Values estimated by a neural network for possibly hypothetical materials.

a-YSiBPOx (Y:Si:B:P = 51:21:19:9) / ML-r2SCAN+rVV10 (remark: a learned potential made the glass) / energy of formation: -3.35 eV atom⁻¹
amorphous Hf71Zr20Al5Sc4 oxide / ML-r2SCAN+rVV10 (remark: a learned potential made the glass) / energy of formation: -3.70 eV atom⁻¹
Mo–Ta–Zr metallic glass (48 at.% Mo, 30 at.% Ta and 22 at.% Zr) / ML-r2SCAN meta-GGA (remark: a learned potential made the glass) / energy of formation: 0.19 eV atom⁻¹
a-Ti-Sc-Mg-O-N (cation ratio Ti:Sc:Mg = 60:28:12, N/(N+O) = 0.31) / ML-r2SCAN+rVV10 (remark: a learned potential made the glass) / energy of formation: -2.84 eV atom⁻¹
a-Fe–Zr–B–P (39 at.% Fe, 17 at.% Zr, 13 at.% B and 31 at.% P) / ML-r2SCAN meta-GGA (remark: a learned potential made the glass) / energy of formation: -0.41 eV atom⁻¹
a-Sr–Zr–Bi–Te (60 at.% Sr, 29 at.% Zr, 7 at.% Bi and 4 at.% Te) / ML-r2SCAN meta-GGA (remark: a learned potential made the glass) / energy of formation: -0.08 eV atom⁻¹
amorphous zirconium tellurium tin oxide (Zr0.83Te0.11Sn0.06O2) / ML-r2SCAN+rVV10 (remark: a learned potential made the glass) / energy of formation: -3.27 eV atom⁻¹
Zr–Cu–Ti–Ta metallic glass (62 at.% Zr, 16 at.% Cu, 16 at.% Ti and 6 at.% Ta) / ML-r2SCAN meta-GGA (remark: a learned potential made the glass) / energy of formation: 0.09 eV atom⁻¹
a-HfBaWOx (Hf:Ba:W = 52:36:12) / ML-r2SCAN+rVV10 (remark: a learned potential made the glass) / energy of formation: -3.40 eV atom⁻¹
La–Co–Si–B metallic glass (63 at.% La, 21 at.% Co, 7 at.% Si and 9 at.% B) / ML-r2SCAN meta-GGA (remark: a learned potential made the glass) / energy of formation: -0.09 eV atom⁻¹
a-LaHfNbOx (La:Hf:Nb = 49:31:20) / ML-r2SCAN+rVV10 (remark: a learned potential made the glass) / energy of formation: -3.59 eV atom⁻¹
a-B–C (44 at.% B and 56 at.% C, 2.981 g/cc) / ML-r2SCAN+rVV10 (remark: a learned potential made the glass) / energy of formation: 0.47 eV atom⁻¹
a-P–Te (38 at.% P and 62 at.% Te) / ML-r2SCAN+rVV10 (remark: a learned potential made the glass) / energy of formation: 0.18 eV atom⁻¹
a-WNbCaOx (W:Nb:Ca = 54:28:18) / ML-r2SCAN+rVV10 (remark: a learned potential made the glass) / energy of formation: -2.56 eV atom⁻¹
a-AlHfSiOx (Al:Hf:Si = 49:43:8) / ML-r2SCAN+rVV10 (remark: a learned potential made the glass) / energy of formation: -3.43 eV atom⁻¹
W–Ir–Fe metallic glass (70 at.% W, 26 at.% Ir and 4 at.% Fe) / ML-r2SCAN meta-GGA (remark: a learned potential made the glass) / energy of formation: 0.19 eV atom⁻¹